Machine-learning estimates, not calculations

1. Ag3Sn(001)/NbB(001) interface: ML-estimated r2SCAN+rVV10 work of separation 2.52 J/m²
2. Cu2MgSiS4(010)/CsAgO(110) interface: ML-estimated r2SCAN+rVV10 work of separation 0.38 J/m²
3. Ga(010)/Si3N4(10−10) (α-silicon nitride structure): ML-estimated r2SCAN+rVV10 (remark: this method failed its lab check) work of separation 2.11 J/m²
4. Cu(111)/LiTl(111) interface: ML-estimated r2SCAN+rVV10 work of separation 1.85 J/m²
5. HoTe(100)/ZrC(100) interface: ML-estimated r2SCAN+rVV10 work of separation 1.18 J/m²
6. Pd(110)/ScAlN2(110) [wurtzite (10-10)] interface: ML-estimated r2SCAN+rVV10 (remark: this method failed a lab check: work of separation) work of separation 2.68 J/m²
7. ScB2(10-11)/GaSb(111)A interface: ML-estimated r2SCAN+rVV10 (remark: this method failed a lab check: work of separation) work of separation 1.72 J/m²
8. I4/mmm HfH2(101) on P42/mnm CoF2(110): ML-estimated r2SCAN+rVV10 (remark: this method failed a lab check: work of separation) work of separation 1.17 J/m²
9. Hf5Al3N(0001)/AlAs(111)A interface: ML-estimated r2SCAN+rVV10 (remark: this method failed a lab check: work of separation) work of separation 2.75 J/m²
10. LaBi(100)/SrMg(100) interface: ML-estimated r2SCAN+rVV10 work of separation 0.99 J/m²
11. LuRh2(100)/Ti5Si3(0001) interface: ML-estimated r2SCAN+rVV10 work of separation 4.68 J/m²
12. MgAu(100)/Sc2Si2O7(110) interface: ML-estimated r2SCAN+rVV10 (remark: this method failed a lab check: work of separation) work of separation 1.22 J/m²
13. V3B2(201)/LiZnP(110) interface: ML-estimated r2SCAN+rVV10 (remark: this method failed a lab check: work of separation) work of separation 2.6 J/m²
14. DyH2(110)/PbSb2O6(10-11) interface: ML-estimated r2SCAN+rVV10 (remark: this method failed a lab check: work of separation) work of separation 2.49 J/m²
15. Fe2B(001)/HfSi(210) interface: ML-estimated r2SCAN+rVV10 work of separation 4.05 J/m²
16. Fe4N(111)/SrTiO3(100) interface: ML-estimated r2SCAN+rVV10 (remark: this method failed a lab check: work of separation) work of separation 2.05 J/m²
17. Pm-3m HfIr3(100) on P42/mnm TaO2(100): ML-estimated r2SCAN+rVV10 work of separation 2.92 J/m²
18. P4/nmm SrHBr(001) on F-43m ZnS(100): ML-estimated r2SCAN+rVV10 work of separation 0.22 J/m²
19. Ti6O(10-10)/Zr2Ni(110) interface: ML-estimated r2SCAN+rVV10 work of separation 4.01 J/m²
20. LaMg(110)/Hf3Te2(001) interface: ML-estimated r2SCAN+rVV10 work of separation 1.12 J/m²
21. Nb3Pt(110)/ZnP2(001) interface: ML-estimated r2SCAN+rVV10 (remark: this method failed a lab check: work of separation) work of separation 2.36 J/m²
22. P-62m TaN(10-10) on R-3c Ni3C(11-23): ML-estimated r2SCAN+rVV10 work of separation 4.22 J/m²
23. Na(111)/AlAs(110) interface: ML-estimated r2SCAN+rVV10 (remark: this method failed a lab check: work of separation) work of separation 0.86 J/m²
24. Fm-3m Th(110) on R-3m AgScO2(01-12): ML-estimated r2SCAN+rVV10 (remark: this method failed a lab check: work of separation) work of separation 2.47 J/m²